Compound, Space group, Functional, Cell volume per atom [Å^3/atom]
W-Rh-Al compound WRh2Al, "I4/mmm, no. 139", ML-r2SCAN, 14